{"compound": "Ba4CoO4", "space_group": "P42/nmc", "method": "ML-r2SCAN+U", "Debye temperature of the mean phonon frequency [K]": 351}
{"compound": "Cl8Ga2Hg", "space_group": "C2/m", "method": "ML-r2SCAN+rVV10", "Debye temperature of the mean phonon frequency [K]": 316}
{"compound": "B5C3Sn", "space_group": "Pmc21", "method": "ML-DFT (r2SCAN)", "Debye temperature of the mean phonon frequency [K]": 1298}
{"compound": "double perovskite InO6SbSr2", "method": "ML-r2SCAN+U", "Debye temperature of the mean phonon frequency [K]": 595}
{"compound": "LaO4Ta", "space_group": "P2/c", "method": "ML-DFT (r2SCAN)", "Debye temperature of the mean phonon frequency [K]": 659}
{"compound": "MnO6Y2", "space_group": "C2/c", "method": "ML-r2SCAN+U", "Debye temperature of the mean phonon frequency [K]": 703}
{"compound": "Ca3VO3", "space_group": "C2221", "method": "ML-DFT (r2SCAN)", "Debye temperature of the mean phonon frequency [K]": 548}
{"compound": "InC4N2H4Br2", "space_group": "Imma", "method": "ML-r2SCAN+rVV10", "Debye temperature of the mean phonon frequency [K]": 1742}
{"compound": "As2Ca2Mn", "space_group": "Pm", "method": "ML-r2SCAN+rVV10", "Debye temperature of the mean phonon frequency [K]": 306}
{"compound": "O6SeTa2", "space_group": "P42/mnm", "method": "ML-DFT (r2SCAN)", "Debye temperature of the mean phonon frequency [K]": 674}
{"compound": "CrFK3O4", "space_group": "P-43m", "method": "ML-DFT (r2SCAN)", "Debye temperature of the mean phonon frequency [K]": 568}
{"compound": "Al2O6Sr3", "space_group": "C2/m", "method": "ML-r2SCAN+U", "Debye temperature of the mean phonon frequency [K]": 677}
{"compound": "BaGaInTe4", "space_group": "P4/nbm", "method": "ML-r2SCAN+rVV10", "Debye temperature of the mean phonon frequency [K]": 201}
{"compound": "CaNiF5", "space_group": "C2/c", "method": "ML-r2SCAN+U", "Debye temperature of the mean phonon frequency [K]": 545}
{"compound": "Cs2O3Pu", "space_group": "Cmc21", "method": "ML-DFT (r2SCAN)", "Debye temperature of the mean phonon frequency [K]": 382}
{"compound": "CdInHfSe4", "space_group": "Imma", "method": "ML-DFT (r2SCAN)", "Debye temperature of the mean phonon frequency [K]": 229}